{"formula": "cubic Cu3NbSe4(100)/monoclinic BiSe2(100) heterostructure", "xc": "ML-r2SCAN+rVV10 with HSE06 band edges", "E_v(Cu3NbSe4) - E_v(BiSe2) [eV]": -0.06}
{"formula": "GaN channel with an a-La0.8Zr0.2O1.6 dielectric", "xc": "ML-r2SCAN with hybrid band edges", "remark": "a learned potential made the glass; this method failed a lab check", "conduction band offset (La0.8Zr0.2O1.6 relative to GaN) [eV]": 1.75}